{"formula": "Bi3Ni3GaTe9(001) surface", "sg": "P4mm", "xc": "ML-DFT-PBEsol", "vacuum work function [eV]": 4.71}
{"formula": "TaFr5O5", "sg": "C2/m", "xc": "ML-r²SCAN+rVV10", "mh [m₀]": 4.0}
{"formula": "CsCl-type TbZn (110) deposited on rhombohedral KNdS2 (10-14)", "xc": "ML-r²SCAN+rVV10 with HSE06 band edges", "remark": "this method failed a lab check; 4f levels left out", "Ec − EF at the interface [eV]": 0.25}
{"formula": "Al2Ag2La", "sg": "Cc", "xc": "ML-DFT (r2SCAN)", "modulus of elasticity in shear [GPa]": 33.1}
{"formula": "SnCdAg2SeS3", "sg": "Cm", "case": "substitutional N impurity at the Se site", "xc": "ML-DD-RSH-CAM", "remark": "further charges may be stable", "trap level Et − Ev (1-/0) [eV]": 0.85}
{"formula": "CuAl2-type iron distannide (100) deposited on rhombohedral calcium cyanamide (11-20), coincidence cell 2", "xc": "ML-r²SCAN+rVV10 with HSE06 band edges", "remark": "this method failed a lab check", "Ec − EF at the interface [eV]": 2.55}
{"formula": "α-FeSi2 on top of InAlP2 (110)", "xc": "ML-DFT (r2SCAN)", "interfacial energy per unit area (γ_int) [J m-2]": 1.76}
{"formula": "V3Pt on top of AlGaN2 (000-1)", "xc": "ML-DFT (r2SCAN)", "interfacial energy per unit area (γ_int) [J m-2]": 0.91}
{"formula": "CsZnAlP2", "sg": "Cccm", "case": "temperature: 300", "xc": "ML-DFT (r2SCAN)", "isotopically pure average lattice thermal conductivity at 300 K (r2SCAN, BTE) [W/(m·K)]": 2.96}
{"formula": "Al0.25Ga0.75As0.25Sb0.75/cadmium telluride interface, (001) orientation, at the in-plane lattice constant of CdTe", "xc": "ML-HSE06+SOC", "remark": "this method failed a lab check", "barrier height for holes going from Al0.25Ga0.75As0.25Sb0.75 to CdTe [eV]": 0.72}
{"formula": "PuO5Sb", "sg": "C2/c", "xc": "ML-DFT (r2SCAN)", "electron band mass [m₀]": 5.9}
{"formula": "HfSc2O5", "sg": "P-1", "xc": "ML-r²SCAN+rVV10", "estimated bandgap [eV]": 4.50}
{"formula": "indium phosphide/ZnxMg1−xS (x = 0.125) interface, (110) orientation, at the in-plane lattice constant of AlP0.3125Sb0.6875", "xc": "ML-HSE06+SOC", "remark": "this method failed a lab check", "barrier height for electrons going from InP to Zn0.125Mg0.875S [eV]": 0.71}
{"formula": "ZnCaOS", "sg": "Cmcm", "xc": "ML-DFT (r2SCAN)", "ε_inf": 4.65}
{"formula": "O in Cu at 500 K", "xc": "ML-DFT (r2SCAN)", "free energy of grain boundary segregation [eV]": -0.87}
{"formula": "GaAs1−xPx (x = 0.0625)/MgS1−xSex (x = 0.5625) interface, (001) orientation, at the in-plane lattice constant of GaAs", "xc": "ML-HSE06+SOC", "remark": "this method failed a lab check", "barrier height for electrons going from GaAs0.9375P0.0625 to MgS0.4375Se0.5625 [eV]": 0.39}
{"formula": "Fe15WP64", "sg": "P1", "case": "at T = 300 K", "xc": "ML-DFT (r2SCAN)", "κL (isotopically pure) [W/(m·K)]": 24.0}
{"formula": "non-crystalline silicon yttrium oxide (Y/(Si+Y) = 0.14)", "xc": "ML-DFT (r2SCAN)", "remark": "a learned potential made the glass", "estimated bandgap with tail states [eV]": 4.92}
{"formula": "HfVP(10-12) surface", "sg": "P3m1", "xc": "ML-DFT-PBEsol", "surface energy per unit area [J m-2]": 2.30}
{"formula": "In2ZnGeN4", "sg": "I-42m", "case": "substitutional Cu impurity at the Zn site", "xc": "ML-hybrid DFT (HSE06)", "remark": "further charges may be stable", "trap level Et − Ev (0/1+) [eV]": 0.31}
{"formula": "rhombohedral molybdenum disulfide (0001) on a rhombohedral Bi2GeTe4 (0001) substrate", "xc": "ML-r²SCAN+rVV10 with HSE06 band edges", "barrier height for holes going from MoS2 to Bi2GeTe4 [eV]": -0.49}
{"formula": "CsErP4O12", "sg": "P21/c", "xc": "ML-hybrid DFT (HSE06)", "remark": "4f levels left out", "estimated bandgap [eV]": 7.59}
{"formula": "CdCu2GeSe2S2", "sg": "C2", "case": "substitutional B impurity at the Ge site, in the growth regime where the defect forms most readily", "xc": "ML-r²SCAN with HSE06 band edges", "remark": "further charges may be stable", "formation energy for EF in the middle of the band gap [eV]": 1.14}
{"formula": "Re2CuO8", "sg": "P-1", "xc": "ML-r²SCAN+rVV10", "electron band mass [m₀]": 20.9}
{"formula": "Sn2ZrO6", "sg": "C2/c", "case": "at T = 300 K", "xc": "ML-DFT (r2SCAN)", "κL (isotopically pure) [W/(m·K)]": 6.2}
{"formula": "Co8Fe8Ga7Zr8Si", "sg": "C2/m", "xc": "ML-DFT (r2SCAN)", "Drude plasma energy ħΩ_p [eV]": 1.73}
{"formula": "CsCd2F5·2H2O", "sg": "Immm", "xc": "ML-hybrid DFT (HSE06)", "estimated bandgap [eV]": 5.53}
{"formula": "GaAs/In0.625Al0.375P on In0.125Ga0.875As(001)", "xc": "ML-HSE06+SOC", "remark": "this method failed a lab check", "barrier height for holes going from GaAs to In0.625Al0.375P [eV]": 0.67}
{"formula": "UBa2Rb2O6", "sg": "C2/m", "case": "O-on-Ba antisite", "xc": "ML-r²SCAN with HSE06 band edges", "remark": "further charges may be stable", "trap level Et − Ev (1-/0) [eV]": 1.74}
{"formula": "non-crystalline aluminum hafnium tin oxide (Hf/(Al+Hf+Sn) = 0.29, Sn/(Al+Hf+Sn) = 0.17)", "xc": "ML-DFT (r2SCAN)", "remark": "a learned potential made the glass", "static dielectric constant ε0": 12.7}
{"formula": "Sn2K3GeP3", "sg": "P31m", "xc": "ML-r²SCAN+rVV10", "modulus of elasticity in shear [GPa]": 20.4}
{"formula": "InPS4", "sg": "I-4", "xc": "ML-DFT (r2SCAN)", "r2SCAN-calculated ε_inf": 5.18}